rhombohedral Rb7S10 (space group R32, rhombohedral) was studied in ML-r²SCAN+rVV10 and r²SCAN, where its absolute value of the hydrostatic piezoelectric charge coefficient equals 0.24 pC/N. tetragonal ordered SrAg2Sn1.5Ge0.5 (space group P-4m2, tetragonal) was studied in ML-r2SCAN, where its T_vis of a 10 nm film equals 53.1 %. RaSrCa2Zn2Sb2N2 (space group Cmc21) was studied in ML-r²SCAN+rVV10, where its Poisson coefficient equals 0.236. Ag2MgO2 (space group P-1) was studied in ML-r²SCAN+rVV10, where its net spin moment equals 0.000 μ_B/atom. Within ML-HSE06+D3, CaGa10GeSO17 (space group Pm) is found to have a net spin moment of 0.000 μ_B/atom. tetragonal ScPt5V (space group P4/mmm, tetragonal) was studied in ML-r2SCAN, where its maximum plasma frequency equals 3.85 eV. Within ML-r2SCAN, tetragonal Y5GaSe4 (space group I4/m, tetragonal) is found to have a Poisson coefficient of 0.237. cubic YIr2 (space group Fd-3m, cubic) was studied in ML-r2SCAN, where its reflectance dip wavelength equals 634 nm. Within ML-r2SCAN, orthorhombic Rb2O2H2SeBr4 (space group Cmc2_1, orthorhombic) is found to have a me* along c of 1.71 m₀. AgHgGaS3 (space group I-42d) was studied in ML-r²SCAN+rVV10, where its Young's modulus E equals 46.8 GPa. Sr5AuAl4 (space group P4/mmm) was studied in ML-r2SCAN, where its elastic stiffness constant C12 equals 24 GPa. monoclinic HfK2Sn (space group P2_1/m, monoclinic) was studied in ML-r2SCAN, where its ρλ equals 77 ×10⁻¹⁶ Ω m². rhombohedral Hf3TiNb3C8 (space group R-3m, rhombohedral) was studied in ML-r2SCAN, where its resistivity × MFP, worst axis equals 21.1 ×10⁻¹⁶ Ω m². Within ML-r2SCAN, monoclinic BaZrP2O8 (space group C2/m, monoclinic) is found to have an elastic stiffness constant C11 of 99 GPa. Within ML-r2SCAN, Dy5Fe2B6 (space group R-3m) is found to have an elastic stiffness constant C12 of 42 GPa. Within ML-r²SCAN+U, rhombohedral MnCoNiGeO5 (space group R-3, rhombohedral) (at 300 K) is found to have an anharmonic linewidth/frequency (heat-capacity-weighted, %) of 1.66.